Rough figures, taken from calculations and perturbed at random

- alpha-GaN, complex of a single C atom replacing N and a single Mn atom replacing Ga at nearest-neighbour separation: approximate HSE06 charge transition level (0/-1) below the conduction band minimum 1.41 eV
- 2H-WSe2, complex of Mo in place of one W atom and the W vacancy: approximate HSE06 binding energy when E_F lies at the conduction band's bottom 0.13 eV
- zinc-blende ZnTe, Cu(i) in the +1 charge state: approximate HSE06 long-range migration barrier (in all three dimensions) 0.2 eV
- β-Ga2O3, N on O's site next to a vacancy of O: approximate HSE06 charge-conserving binding energy for N_O(+1) + v_O(+2) → N_O–v_O(+3) -0.36 eV
- monoclinic HfO2, C on O's site next to interstitial Cu: approximate HSE06 (remark: C_O–Cu_i(+7) may not be converged; the host may rearrange around C_O(+6); C_O(+6) may not be converged; a level of C_O–Cu_i may be missing) fixed-charge binding energy for C_O(+6) + Cu_i(+1) → C_O–Cu_i(+7) -0.72 eV
- BeO (space group P63mc), interstitial Pt diffusion, wurtzite, charge +2: approximate r2SCAN long-range migration barrier (in all three dimensions) 0.98 eV
- silicon, Au on Si's site next to Ga on Si's site: approximate HSE06 charge transition level (0/-1) below the conduction band minimum 0.04 eV
- quartz-type GeO2, one Hf atom in place of a host Ge atom next to Si on the Ge sublattice: approximate HSE06 pair binding energy for a Fermi level at the conduction band's bottom 0.4 eV
- Al2O3 (space group C2/m), Ag in interstitial configuration with charge +1, θ-phase: approximate r2SCAN (remark: The lowest form's or the saddle's largest moves, in the smaller cell and then in HSE06, add up to over 0.8 Å, so HSE06's value is less sure) kinetic barrier to long-range diffusion (along [0 1 0]) 0.3 eV
- CuAu-I ordered InGaAs2 (space group P-4m2), C on As's site next to Sn on In's site, an ordered alloy: approximate HSE06 binding energy associated with C_As(-1) + Sn_In(+1) → C_As–Sn_In(0) 0.73 eV
- hafnon, HfSiO4, complex of Ti at a Hf site and a V_Hf vacancy: approximate HSE06 (remark: the host may rearrange around Ti_Hf–v_Hf(+1)) ε(+1/0) referenced to the valence band edge 0.78 eV
- zinc-blende GaAs, complex of substitutional Si on the As sublattice and an As vacancy: approximate HSE06 (remark: v_As can rearrange into a lower defect) binding energy of the -2 complex 0.34 eV
- TiSi2 (space group Fddd), Ag_Ti-V_Ti pair, C54: approximate r2SCAN activation energy for migration (along [0 1 1]) 4.55 eV
- 4H-SiC, Al on the Si sublattice directly beside a single C interstitial: approximate HSE06 +1/0 thermodynamic level (from VBM) 1.31 eV
- TiO2 (space group P42/mnm), Ge interstitial [+4], rutile: approximate r2SCAN (remark: The test that the top is a first-order saddle didn't settle) migration enthalpy (along [0 0 1]) 0.57 eV
- diamond (C), Al_C-Al_C pair: approximate HSE06 neutral complex dissociation energy 3.15 eV
- InGaZnO4 (space group P2/m), substitutional Sn on the In site directly beside a vacancy left by a missing O atom, an ordered alloy: approximate HSE06 +3/+1 level, VBM-referenced 2.53 eV
- wurtzite AlN (space group P63mc), O on N's site next to a vacancy of Al: approximate HSE06 (remark: v_Al can rearrange into a lower defect) energy gain upon O_N(+1) + v_Al(-3) → O_N–v_Al(-2) 2.94 eV
- ZrO2, interstitial Cl atom [+1], monoclinic: approximate r2SCAN (remark: The r2SCAN search in 96 sites also met a path whose top is at only about 1.2 eV) migration enthalpy (within the (1 0 0) plane) 1.57 eV
- rutile SnO2, one N atom in place of a host O atom next to substitutional Nb on the Sn site: approximate HSE06 energy gain upon N_O(0) + Nb_Sn(+1) → N_O–Nb_Sn(+1) -0.16 eV
- Hf0.5Zr0.5O2 in hafnia's polar orthorhombic form, with Hf and Zr in alternate (001) planes, Sc on Hf's site next to W on Hf's site: approximate HSE06 transition level above valence band (+2/+1) 0.27 eV
- α-quartz SiO2 (space group P3221), nearest-neighbour configuration of a single F interstitial and P at a site normally held by Si: approximate HSE06 (remark: P_Si–F_i(0) is lower with its parts further apart; F_i can rearrange into a lower defect) binding energy for all-neutral constituents 5.41 eV
- BN (space group F-43m), substitutional O on the N site in the first coordination shell of one C atom in place of a host B atom: approximate HSE06 transition level above valence band (0/-1) 5.71 eV
- YOF, diffusing Zr interstitials, q = +4, rhombohedral: approximate r2SCAN (remark: In r2SCAN the search met a form with two or more host atoms on other elements' sites, 3.4 eV under the path's top; The lowest form's or the saddle's largest moves, in the smaller cell and then in HSE06, add up to over 0.8 Å, so HSE06's value is less sure) rate-limiting migration barrier (within the (0 0 1) plane) 3.7 eV
- Si2N2O (space group Cmc21), V_N defect with substitutional B on the Si site as its nearest neighbour: approximate HSE06 (remark: B_Si–v_N can rearrange into a lower defect) E(0/-2) − E_VBM 5.4 eV
- germanium, V_Ge-V_Ge complex: approximate HSE06 (remark: v_Ge–v_Ge(0) may not be converged) binding energy when E_F lies at the valence band's top 1.82 eV
- SnO (space group P4/nmm), Be migration by the interstitial mechanism, tetragonal, charge +2: approximate r2SCAN activation energy for migration (within the (0 0 1) plane) 0.6 eV